Source of all values: a machine-learned model estimating the named method's output, not calculations or measurements. Some random noise has been added.

With exchange and correlation described by ML-r2SCAN+rVV10, the relaxed separation work (lower of the values for leaving the impurity on the film or on the substrate) for a film of Bi(0001) on Pd2Si(0001) (Fe2P structure) with N at 1.56 monolayer coverage at the interface (remark: this method has passed no lab check, and failed one on pairs that react) is about 0.5 J/m².
What does ML-HSE06 give for the defect-defect binding energy of Re substituting for Si adjacent to Zr at a site normally held by Si in SiGe, ordered as zinc blende (the real alloy is random) (remark: all defects neutral)? 0.8 eV.
The segregation energy (energy change on moving the dopant from inside the semiconductor to its most stable interface site) that ML-r2SCAN assigns to an interstitial vanadium atom at the boundary between Si(111) and a film of WB2 (relaxed from COD 1510852) (remark: an idealized interface) is about -3.19 eV.
For Te occupying one Ge site sitting between the HfGe2 (C49) film and the Ge(001) surface (remark: an idealized interface), the segregation energy (minimum dopant energy over interface sites minus its energy within the semiconductor) expected from ML-r2SCAN is about -3.1 eV.
With ML-HSE06, the defect binding energy (pair and separate parts all uncharged, positive means bound) for a complex of Si at a site normally held by S and one Ga atom in place of a host Zn atom at nearest-neighbour separation in ZnS is about 3.4 eV.
Q: What is the ML-r2SCAN segregation energy for Ge at a site normally held by Si at the interface that Si(111) forms with Sc5Si3 (remark: an idealized interface)? A: -0.31 eV.
Within the ML-r2SCAN approximation, the solute segregation energy (energy with the dopant at its preferred interface site less that with it in the semiconductor) for the F_i defect at the plane of contact between Li and SiGe(001) (remark: an idealized interface) takes the value about -0.42 eV.
As for a vacancy decorated with one Ge and three Bi on adjacent substitutional sites in Si, the total binding energy (energy released on assembling the neutral cluster from isolated neutral defects) with ML-HSE06 comes out at 5.9 eV.
Estimated trapping energy (energy released when the neutral cluster binds one more neutral interstitial) for Si (Fd-3m) containing a single C interstitial attached to the dopant-decorated vacancy In3V (ML-HSE06): 3.36 eV.
Question: For C (Fd-3m) containing a single Ag atom replacing C and a single Ru atom replacing C as nearest neighbours (remark: all defects neutral), what is the pairwise binding energy in ML-HSE06? Answer: -0.7 eV.
For the pair binding energy (neutral charge states, negative if unbound) of the O interstitial paired with an empty Zn lattice site at nearest-neighbour distance in zinc-blende ZnSe, ML-HSE06 yields 1.1 eV.
Density functional theory with ML-HSE06 puts the binding energy (energy released when two neutral defects form a neutral pair) for the nearest-neighbour pair of H substituting for Se and the Hf-on-Zn substitution in ZnSe at 1.7 eV.
With the ML-r2SCAN functional, the bulk-to-interface transfer energy (dopant energy at the best interface site minus that in the semiconductor) for Li at an interstitial site at the interface of SiGe(110) with an overlayer of ErSb (rock salt) (remark: an idealized interface) works out to about -1.1 eV.
System: a single Nb interstitial at the interface between V3Si and Ge(001) (remark: an idealized interface); functional: ML-r2SCAN; segregation energy (negative when the best interface site is more stable than a site inside the semiconductor): about -3.27 eV.
